Values estimated by a neural network (not calculations).

When Co₅Si₃Sb (P6₃/mcm) is calculated with ML-r2SCAN, the C_abs/V of a small sphere in water (400–700 nm) is 14.4 μm²/μm³.

We ran ML-r2SCAN + spin-orbit coupling on Na2PSe2S (C2/m) and found that its spin splitting of the valence band is 0.00 meV.

We ran ML-r2SCAN on MgIr₄B₄ (P4₂/nmc) and found that its V/N is 11.6 Å3/atom.

We ran ML-r2SCAN + spin-orbit coupling on C₁₀H₂₀BrNO₃ (Cc) and found that its spin splitting of the valence band is 6.46 meV.